Surrogate-model predictions

crystal; symmetry; case; functional; remark; result
low quartz (SiO₂); -; defect pair of H in an interstitial position and Li in an interstitial position; ML-predicted HSE06 hybrid DFT; shallow levels aren't counted; (0/+2) transition level above the valence band 3.59 eV
zinc-blende GaSb; F-43m; In on Ga's site next to S on Sb's site; ML-HSE06 hybrid DFT; shallow levels aren't counted; (−1/+1) transition level above the valence band 0.67 eV
wurtzite GaN; P63mc; La on Ga's site next to P on N's site; ML-estimated HSE06 hybrid DFT; shallow levels aren't counted; (+1/+2) double donor level above the valence band 0.43 eV
rock-salt MgO; -; defect pair of a substitutional N impurity at the O site and a substitutional Y impurity at the Mg site; estimated HSE06 hybrid DFT; shallow levels aren't counted; (+1/+2) double donor level above the valence band 0.5 eV
4H-SiC; -; defect pair of a substitutional Ga impurity at the Si site and a substitutional La impurity at the Si site; ML-predicted HSE06 hybrid DFT; shallow levels aren't counted; (0/+1) donor level above the valence band 0.11 eV
ZnGaInO₄; No. 10; defect pair of a substitutional Be impurity at the In site and a substitutional Sr impurity at the Ga site, ordered alloy structure; ML-HSE06 hybrid DFT; shallow levels aren't counted; (0/+1) donor level above the valence band 0.52 eV
tetragonal GeO₂; -; defect pair of a substitutional P impurity at the O site and a substitutional Sb impurity at the Ge site; ML-estimated HSE06 hybrid DFT; shallow levels aren't counted; (+1/+2) double donor level above the valence band 1.09 eV
2H-MoS₂; -; defect pair of a substitutional Na impurity at the Mo site and N in an interstitial position; ML-estimated HSE06 hybrid DFT; shallow levels aren't counted; (−2/−1) double acceptor level above the valence band 0.7 eV
theta-Al₂O₃; -; defect pair of a substitutional Sn impurity at the Al site and F in an interstitial position; surrogate HSE06 hybrid DFT; shallow levels aren't counted; (−2/0) transition level above the valence band 5.57 eV
monoclinic HfO₂; No. 14; defect pair of a substitutional Si impurity at the Hf site and Be in an interstitial position; ML-estimated HSE06 hybrid DFT; shallow levels aren't counted; acceptor ionization energy (−1/0) 5.12 eV
alpha-SnO; P4/nmm; S on O's site next to interstitial vanadium (V, which isn't a vacancy); surrogate HSE06 hybrid DFT; shallow levels aren't counted; (+1/+2) double donor level above the valence band 0.52 eV
zinc-blende BN; -; defect pair of a substitutional As impurity at the B site and a substitutional Y impurity at the B site; ML-predicted HSE06 hybrid DFT; shallow levels aren't counted; (0/+2) transition level above the valence band 3.66 eV
2H-WSe₂; No. 194; defect pair of a substitutional La impurity at the W site and a substitutional Re impurity at the W site; surrogate HSE06 hybrid DFT; shallow levels aren't counted; acceptor ionization energy (−1/0) 0.6 eV
zinc-blende GaAs; No. 216; defect pair of a substitutional Cl impurity at the As site and a substitutional Lu impurity at the Ga site; ML-HSE06 hybrid DFT; shallow levels aren't counted; (0/+1) donor level above the valence band 0.92 eV
anatase TiO₂; -; defect pair of a substitutional C impurity at the Ti site and an O vacancy defect; ML-estimated HSE06 hybrid DFT; shallow levels aren't counted; (+2/+3) triple donor level above the valence band 0.64 eV
antiferrodistortive TiSrO₃; -; defect pair of a substitutional Ge impurity at the Sr site and Fe in an interstitial position; ML-predicted HSE06 hybrid DFT; shallow levels aren't counted; (+1/+3) transition level above the valence band 2.19 eV
diamond cubic Si; Fd-3m; In on Si's site next to Pd on Si's site; estimated HSE06 hybrid DFT; shallow levels aren't counted; (0/+1) donor level above the valence band 0.45 eV
wurtzite ZnO; -; defect pair of a substitutional Sb impurity at the Zn site and a substitutional Ti impurity at the Zn site; estimated HSE06 hybrid DFT; shallow levels aren't counted; (+2/+3) triple donor level above the valence band 1.72 eV
β-Si3N4; P63/m; Hf on Si's site next to Nb on Si's site; ML-estimated HSE06 hybrid DFT; shallow levels aren't counted; (−3/−2) triple acceptor level above the valence band 5.45 eV
ZrHfO₄; No. 7; defect pair of a substitutional As impurity at the O site and a substitutional Mg impurity at the Hf site, ordered alloy structure; ML-estimated HSE06 hybrid DFT; shallow levels aren't counted; (−1/+1) transition level above the valence band 2.81 eV
Si₂N₂O; No. 36; defect pair of a substitutional Ca impurity at the Si site and a substitutional Cl impurity at the N site; ML-estimated HSE06 hybrid DFT; shallow levels aren't counted; (+1/+2) double donor level above the valence band 0.54 eV
monoclinic Ga₂O₃; -; defect pair of a substitutional Fe impurity at the Ga site and a substitutional Ti impurity at the Ga site; estimated HSE06 hybrid DFT; shallow levels aren't counted; acceptor ionization energy (−1/0) 4.04 eV
cubic BAs; No. 216; defect pair of a substitutional C impurity at the As site and a substitutional Fe impurity at the B site; estimated HSE06 hybrid DFT; shallow levels aren't counted; (−2/0) transition level above the valence band 1.26 eV
cubic Y₂O₃; No. 206; defect pair of a substitutional B impurity at the Y site and a substitutional I impurity at the O site; ML-estimated HSE06 hybrid DFT; shallow levels aren't counted; (+1/+2) double donor level above the valence band 0.92 eV
zircon-type HfSiO₄; -; defect pair of a substitutional Re impurity at the Si site and a substitutional Sc impurity at the Hf site; ML-estimated HSE06 hybrid DFT; shallow levels aren't counted; acceptor ionization energy (−1/0) 4.65 eV
rhombohedral AlLaO₃; No. 167; defect pair of a substitutional In impurity at the Al site and the Al self-interstitial; ML-HSE06 hybrid DFT; shallow levels aren't counted; (0/+1) donor level above the valence band 5.32 eV
zinc-blende InP; F-43m; Fe on In's site next to Ta on In's site; ML-predicted HSE06 hybrid DFT; shallow levels aren't counted; (+1/+2) double donor level above the valence band 0.11 eV
bixbyite In₂O₃; No. 206; defect pair of a substitutional Ag impurity at the In site and Co in an interstitial position; ML-estimated HSE06 hybrid DFT; shallow levels aren't counted; (+1/+2) double donor level above the valence band 0.31 eV
w-AlN; -; defect pair of a substitutional Zr impurity at the Al site and Be in an interstitial position; ML-estimated HSE06 hybrid DFT; shallow levels aren't counted; (+1/+3) transition level above the valence band 2.91 eV
zinc-blende SiGe; F-43m; C on Si's site next to interstitial Na, an ordered alloy; surrogate HSE06 hybrid DFT; shallow levels aren't counted; (−1/+1) transition level above the valence band 1.05 eV
m-ZrO₂; -; defect pair of a substitutional W impurity at the Zr site and H in an interstitial position; surrogate HSE06 hybrid DFT; shallow levels aren't counted; (−3/−2) triple acceptor level above the valence band 5.14 eV
cubic CdTe; -; defect pair of a substitutional I impurity at the Te site and a substitutional In impurity at the Cd site; surrogate HSE06 hybrid DFT; shallow levels aren't counted; (0/+2) transition level above the valence band 1.37 eV